{"formula": "FeIn2GaO6", "sg": "#146", "xc": "ML-HSE", "estimated E_g^dir [eV]": 3.69}
{"formula": "Cs2PbPdBr6", "sg": "#225", "xc": "ML-r²SCAN+rVV10", "estimated E_g^dir [eV]": 0.78}
{"formula": "SrGa2GeS6", "sg": "#1", "xc": "ML-HSE", "estimated E_g^dir [eV]": 3.80}
{"formula": "BaMg2Se2", "sg": "#139", "xc": "ML-r²SCAN", "estimated E_g^dir [eV]": 0.72}
{"formula": "Sb(SeO3)F", "sg": "#11", "xc": "ML-HSE", "estimated E_g^dir [eV]": 4.89}
{"formula": "Tl4SnSe4", "sg": "#14", "xc": "ML-r²SCAN+rVV10", "estimated E_g^dir [eV]": 1.49}
{"formula": "ordered Cs0.5Na0.5MgAs", "sg": "#99", "xc": "ML-HSE", "estimated E_g^dir [eV]": 1.63}
{"formula": "Gd4TlBi2NO10", "sg": "#2", "xc": "ML-r²SCAN", "estimated E_g^dir [eV]": 1.73}
{"formula": "AlInNHSe2", "sg": "#166", "xc": "ML-HSEsol", "estimated E_g^dir [eV]": 1.81}
{"formula": "SbO2Br", "sg": "#15", "xc": "ML-r²SCAN", "estimated E_g^dir [eV]": 1.82}
{"formula": "CaPtF6", "sg": "C2/m", "xc": "ML-HSE", "estimated E_g^dir [eV]": 4.86}
{"formula": "Ho2Al4GaN7", "sg": "R-3m", "xc": "ML-HSE", "remark": "4f levels left out", "estimated E_g^dir [eV]": 2.92}
{"formula": "Rb2Zn16NiSnS19", "sg": "P-1", "xc": "ML-HSE", "estimated E_g^dir [eV]": 2.12}
{"formula": "Cr2Mn3O10", "sg": "Cm", "xc": "ML-r²SCAN+U", "estimated E_g^dir [eV]": 0.52}
{"formula": "MgAlBO4", "sg": "#62", "xc": "ML-r²SCAN+U", "estimated E_g^dir [eV]": 6.91}
{"formula": "C5H4CuN3O", "sg": "#62", "xc": "ML-r²SCAN+rVV10", "estimated E_g^dir [eV]": 1.18}
{"formula": "BiCrPO6", "sg": "#102", "xc": "ML-r²SCAN+U", "estimated E_g^dir [eV]": 0.80}
{"formula": "MnNi3Sn3O10", "sg": "#42", "xc": "ML-r²SCAN+U", "estimated E_g^dir [eV]": 0.84}
{"formula": "Ra3Te2Se", "sg": "#9", "xc": "ML-r²SCAN", "estimated E_g^dir [eV]": 2.40}
{"formula": "Ga5P3Se2S", "sg": "#25", "xc": "ML-HSE", "estimated E_g^dir [eV]": 2.10}
{"formula": "ZnHgMn2O6", "sg": "C2/m", "xc": "ML-r²SCAN+U", "estimated E_g^dir [eV]": 1.91}
{"formula": "CrP3O9", "sg": "#188", "xc": "ML-r²SCAN+U", "estimated E_g^dir [eV]": 3.87}
{"formula": "La2Mg2Si2Te", "sg": "#166", "xc": "ML-r²SCAN+rVV10", "estimated E_g^dir [eV]": 0.76}
{"formula": "CoAlSe3", "sg": "#2", "xc": "ML-r²SCAN", "estimated E_g^dir [eV]": 0.60}